BaPdTe [I4₁md], Bᵢ center, growth conditions most conducive to defect formation by ML-r2SCAN+rVV10 with HSE06 band edges (remark: further charges may be stable) => defect formation energy with E_F halfway between the VBM and CBM 2.90 eV
AgBS₂ [I-42d], Va_Ag center, growth conditions most conducive to defect formation by ML-r2SCAN with HSE06 band edges (remark: further charges may be stable) => defect formation energy with E_F halfway between the VBM and CBM -0.47 eV
GaCuTe₂SeS₄ [P-1], Va_S center, growth conditions most conducive to defect formation by ML-r2SCAN with HSE06 band edges (remark: further charges may be stable) => defect formation energy with E_F halfway between the VBM and CBM 1.04 eV
Hf₂ON₂ [P1], Mgᵢ center by an ML model of the study of a defect (r2SCAN, against HSE06's band edges) (remark: further charges may be stable) => defect formation energy (DFE) with E_F at the center of the band gap, under defect-favoring growth conditions 1.88 eV
Hg₄BeS₅ [I-4], Liᵢ center by an ML model of the study of a defect (r2SCAN+rVV10, against HSE06's band edges) (remark: further charges may be stable) => defect formation energy (DFE) with E_F at the center of the band gap, under defect-favoring growth conditions 0.03 eV
Al₂WO₆ [P-31m], Hᵢ center by an ML model of the study of a defect (r2SCAN, against HSE06's band edges, with one trapped carrier's self-interaction removed) (remark: further charges may be stable) => defect formation energy (DFE) with E_F at the center of the band gap, under defect-favoring growth conditions -0.08 eV
ferric molybdate [Pbcn], Nb_Mo center, growth conditions most conducive to defect formation by ML-r2SCAN with HSE06 band edges (remark: further charges may be stable) => defect formation energy with E_F halfway between the VBM and CBM 2.38 eV
wurtz-stannite Ag₂CdSiS₄, Liᵢ center by an ML model of the study of a defect (r2SCAN, against HSE06's band edges) (remark: further charges may be stable) => defect formation energy (DFE) with E_F at the center of the band gap, under defect-favoring growth conditions 0.94 eV
ferric oxide [C2/m], Sc_O center by an ML model of the study of a defect (r2SCAN, against HSE06's band edges) (remark: further charges may be stable) => defect formation energy (DFE) with E_F at the center of the band gap, under defect-favoring growth conditions 3.44 eV
BiAsTe₃ [P2₁/m], Mo_As center by an ML model of the study of a defect (r2SCAN+rVV10, against HSE06's band edges) (remark: further charges may be stable) => defect formation energy (DFE) with E_F at the center of the band gap, under defect-favoring growth conditions 1.04 eV
zircon-type hafnium silicate, Mo_Si center, growth conditions most conducive to defect formation by ML-r2SCAN with HSE06 band edges (remark: further charges may be stable) => defect formation energy with E_F halfway between the VBM and CBM 1.39 eV
Bi3Ga5O12 [Ia-3d], V on Ga's site, in the growth that favours it most by ML-r2SCAN with HSE06 band edges (remark: further charges may be stable) => defect formation energy with E_F halfway between the VBM and CBM 1.07 eV
LaCuOS [P4/nmm], N on S's site, in the growth that favours it most by ML-r2SCAN with HSE06 band edges (remark: further charges may be stable) => defect formation energy with E_F halfway between the VBM and CBM 3.44 eV
Pb2ZrTiO6 [P4mm], La on Pb's site, in the growth that favours it most by ML-r2SCAN with HSE06 band edges (remark: further charges may be stable) => defect formation energy with E_F halfway between the VBM and CBM -0.25 eV
Na3CuSe2 [R-3c], Cu vacancy, in the growth that favours it most by ML-r2SCAN+rVV10 with HSE06 band edges (remark: further charges may be stable) => defect formation energy with E_F halfway between the VBM and CBM 0.60 eV
Ca₅ZnS₆ [C2/m], Va_Zn center by an ML model of the study of a defect (r2SCAN, against HSE06's band edges) (remark: further charges may be stable) => defect formation energy (DFE) with E_F at the center of the band gap, under defect-favoring growth conditions 0.23 eV